Machine-learning estimates, not calculations

Calculations on interstitially diffusing P in charge state +1 in Al2O3 (θ-phase) with ML-predicted HSE06 yield an activation energy for migration of 0.72 eV.

With ML-predicted r2SCAN, we obtain for Na on interstitial sites, q = +1 in Y2O3 in Ia-3 (bixbyite) a hopping barrier for long-range diffusion of 1.42 eV.

With ML-r2SCAN, we obtain for the 0 state of Hf on the Cd site paired with a Cd vacancy in zinc-blende CdTe a rate-limiting migration barrier of 1.3 eV.

Calculations on migration of interstitial Co in Y3Al5O12 in Ia-3d (garnet, charge +1) with ML-predicted r2SCAN yield a migration energy of 0.65 eV.